Machine-learning estimates, not calculations

ML-predicted r²SCAN+rVV10 run on C-terminated antiperovskite-structured Ti₃AlC (111) covered by aluminum (111) (remark: this method has passed no lab check, and failed one on pairs that react) finished: W_sep = 3.11 J/m²
ML-predicted r²SCAN+rVV10 run on P6̄2m palladium silicide (101̄0)/Fm3̄m potassium iodide (110) (remark: this method failed a lab check: work of separation) finished: W_sep = 0.6 J/m²
ML-predicted r²SCAN+rVV10 run on Cmcm chromium monoboride (010)/Pm3̄m barium zirconate (110) (remark: this method failed a lab check: work of separation) finished: W_sep = 1.77 J/m²
ML-predicted r²SCAN+rVV10 run on Cmc2₁ Ge₂ON₂ (100)/Pnma calcium orthogermanate (010) finished: W_sep = 2.73 J/m²
ML-predicted r²SCAN+rVV10 run on Pnma Ir₂Si (010)/R3̄m Ti₅Al₂C₃ (0001) finished: W_sep = 5.68 J/m²
ML-predicted r²SCAN+rVV10 run on F-43m CdTe(100) on P4/nmm LaSF(001) finished: W_sep = 0.34 J/m²
ML-predicted r²SCAN+rVV10 run on P63/mmc Ti2GaN(10-10) on Fm-3m TaC(100) finished: W_sep = 1.46 J/m²
ML-predicted r²SCAN+rVV10 run on Fm3̄m nickel (110)/Cmce Ba₂PdF₆ (100) (remark: this method failed a lab check: work of separation) finished: W_sep = 0.97 J/m²
ML-predicted r²SCAN+rVV10 run on Zr(0001) on TiO2(101) (rutile structure) (remark: this method failed a lab check: a work of adhesion's change between two substrates) finished: W_sep = 2.91 J/m²
ML-predicted r²SCAN+rVV10 run on C2/c zinc metasilicate (110)/Fm3̄m magnesium sulfide (100) finished: W_sep = 0.67 J/m²
ML-predicted r²SCAN+rVV10 run on Im-3m Na(100) on Cmcm NbB(001) finished: W_sep = 1.26 J/m²
ML-predicted r²SCAN+rVV10 run on Pnma Sr₃GeO (100)/P3̄m1 barium magnesium niobate (112̄0) finished: W_sep = 0.96 J/m²
ML-predicted r²SCAN+rVV10 run on Pa3̄ platinum diarsenide (100)/Fm3̄m potassium chloride (100) finished: W_sep = 0.24 J/m²
ML-predicted r²SCAN+rVV10 run on Pm3̄m TiRe (100)/Cc copper germanium selenide (010) (remark: this method failed a lab check: work of separation) finished: W_sep = 3.27 J/m²
ML-predicted r²SCAN+rVV10 run on I4/mcm pentamolybdenum trisilicide (100)/P2₁3 RuGe (100) (remark: this method failed a lab check: work of separation) finished: W_sep = 4.2 J/m²
ML-predicted r²SCAN+rVV10 run on P4₂/mnm dititanium nitride (110)/P6₃/mmc Ru₂B₃ (101̄2) finished: W_sep = 5.46 J/m²